ML estimates for materials that may not exist (not simulated directly).

compound, symmetry, system, functional, remark, (0/-1) acceptor level above the valence band [eV]
BaWO4-II, -, interstitial hydrogen, ML-HSE06, further charges may be stable, 4.6
InAlTe3, "Cc, #9", tin-for-indium substitution, ML-HSE06, further charges may be stable, 1.1
GaAlSnO5, Cm, Al on Sn's site, ML-r2SCAN with HSE06 band edges, further charges may be stable, 1.5
CaMg(AsO4)F, "C2/c, #15", nitrogen-for-arsenic substitution, ML-r2SCAN with HSE06 band edges, further charges may be stable, 4.1
InSe, "R3m, #160", nitrogen-for-selenium substitution, ML-HSE06, further charges may be stable, 0.3
Ca(BF4)F, "C2/c, #15", boron on the fluorine site, ML-r2SCAN with HSE06 band edges, further charges may be stable, 6.5
Cu2MnSiS4, "Pc, #7", vacancy on the copper sublattice, ML-HSE06, further charges may be stable, 0.2
BaSc2Si3O10, "P21/m, #11", zirconium-for-scandium substitution, ML-DD-RSH-CAM, further charges may be stable, 7.8
Cd2(SO4)(OH)2, "C2/c, #15", nitrogen-for-oxygen substitution, ML-HSE06, further charges may be stable, 2.3
SiSb4Se8, "F-43m, #216", selenium on the antimony site, ML-HSE06, further charges may be stable, 0.6
Sr4Hf3SnO12, P-1, Si on Hf's site, ML-r2SCAN with HSE06 band edges, further charges may be stable, 5.3
K6Si2O7, "P21/c, #14", arsenic-for-oxygen substitution, ML-HSE06, further charges may be stable, 3.1
BiSnSbO6, "P-31c, #163", nitrogen-for-oxygen substitution, ML-r2SCAN with HSE06 band edges, further charges may be stable, 1.1
V2O3(SeO3)2, P21/c, Te on V's site, ML-r2SCAN+rVV10 with HSE06 band edges, further charges may be stable, 3.0
Mg2ZnP2, "P3m1, #156", titanium-for-magnesium substitution, ML-r2SCAN with HSE06 band edges, further charges may be stable, 1.5
Mg2MoO4(SeO3), P21, Rh on Mg's site, ML-DD-RSH-CAM, further charges may be stable, 6.3
YSbSe3, P21/m, Mg on Y's site, ML-r2SCAN+rVV10 with HSE06 band edges, further charges may be stable, 0.0
Zn2SnO4, "Cmmm, #65", nitrogen-for-oxygen substitution, ML-r2SCAN with HSE06 band edges, further charges may be stable, 1.3
MoTeBr, R3m, Br on Mo's site, ML-HSE06, further charges may be stable, 0.9
Mg2ZnS3, "Cc, #9", cobalt-for-magnesium substitution, ML-r2SCAN with HSE06 band edges, further charges may be stable, 3.6
MgMnS2, P-4m2, Mg on Mn's site, ML-HSE06, further charges may be stable, 4.0
β-Ca3Al2N4, -, magnesium-for-aluminum substitution, ML-HSE06, further charges may be stable, 0.5
MgSiN2, "I-42d, #122", silicon on the nitrogen site, ML-HSE06, further charges may be stable, 3.2
MgCdGe2As4, "I-4, #82", carbon-for-arsenic substitution, ML-HSE06, further charges may be stable, 0.0